Estimates, from a fitted model

# ML-estimated band gap [electron-volts]; ML-estimated Debye temperature [kelvins]
KAlS0.5Se1.5: 3.4 202
STa0.98C0.02N2: 1.6 296
BaB0.01La1.99ZnO5 [I4/mcm]: 4.7 371
Ag2 P2 S6 Zn1: 2.6 231
EuScSnO4: 2.0 388
Br3 Cl3 Ge1 Rb2: 2.7 145
Fe2ZnSe4: 0.52 227
K1.75Cs0.25CuP2O7: 2.9 337